Machine-learning estimates, not calculations

crystal & symmetry & case & functional & result \\
\hline
monoclinic hafnium dioxide & P21/c & Cu_i–N_i pair & surrogate DFT-HSE06 & binding energy (positive if they attract) (Cu_i(+1) + N_i(+1) → Cu_i–N_i(+2)) 0.48 eV \\
4H-carborundum & - & Ga_C–Mg_Si pair & ML-predicted DFT-HSE06 & binding energy (positive if they attract) (Ga_C(0) + Mg_Si(-1) → Ga_C–Mg_Si(-1)) 1.44 eV \\
wurtzite gallium(III) nitride & - & Ba_Ga–N_i pair & ML-predicted DFT-HSE06 & binding energy (positive if they attract) (Ba_Ga(-1) + N_i(+1) → Ba_Ga–N_i(0)) 0.86 eV \\
diamond cubic elemental silicon & Fd-3m & Ag_Si–Ga_Si pair & surrogate DFT-HSE06 & binding energy (positive if they attract) (between neutral defects) 1.33 eV \\